crystal; space group; system; theory; remark; E(0/-) - E_VBM [eV]
Ga2CdGe2O8; P21/c, No. 14; Ga-on-Ge antisite defect; ML-r²SCAN with HSE06 band edges; further charges may be stable; 1.76
cuprite Cu2O; -; Ir at the O position; ML-HSE06 hybrid DFT; further charges may be stable; 1.12
CaO; Fm-3m, No. 225; Cl at the O position; ML-r²SCAN with HSE06 band edges; further charges may be stable; 5.58
MgO2; Pa-3, No. 205; N at the O position; ML-HSE06 hybrid DFT; further charges may be stable; 3.30